Machine-learning estimates, not calculations

ZrSi2(010)/LiI(100) junction by ML-r²SCAN+rVV10 (remark: this method failed a lab check: work of separation) → work of interfacial separation 0.7 J/m2
AlB2(0001)/LaOF(101) junction by ML-r²SCAN+rVV10 (remark: this method failed a lab check: work of separation) → work of interfacial separation 1.2 J/m2
Cu3Au(111) bonded to ZnO(11−20) by ML-r²SCAN+rVV10 (remark: this method failed a lab check: a work of adhesion's change between two substrates) → work of separation (WoS) 1.3 J/m2
La(001) bonded to BaF2(111) by ML-r²SCAN+rVV10 (remark: this method failed a lab check: a work of adhesion's change between two substrates) → work of separation (WoS) 0.8 J/m2
GdAlO3(110)/rhombohedral InSe(0001) junction by ML-r²SCAN+rVV10 → work of interfacial separation 0.3 J/m2
Ibam Ba2ZnAs2(010) on Pm-3m CsCl(110) by ML-r²SCAN+rVV10 → work of interfacial separation 0.4 J/m2
Ca(100)/MgGeP2(001) junction by ML-r²SCAN+rVV10 (remark: this method failed a lab check: work of separation) → work of interfacial separation 3.3 J/m2
Fm-3m LaMg3(111) on Pm-3m TiIr3(110) by ML-r²SCAN+rVV10 → work of interfacial separation 4.1 J/m2
LaCu2(10-10)/Ta(100) junction by ML-r²SCAN+rVV10 → work of interfacial separation 3.9 J/m2
6H SiC(0001)A/HfS2(0001) junction by ML-r²SCAN+rVV10 → work of interfacial separation 0.7 J/m2
ScPd3(110)/RuSi(110) junction by ML-r²SCAN+rVV10 (remark: this method failed a lab check: work of separation) → work of interfacial separation 3.8 J/m2
Fm-3m NaF(100) on R-3m RbLuSe2(11-20) by ML-r²SCAN+rVV10 → work of interfacial separation 0.4 J/m2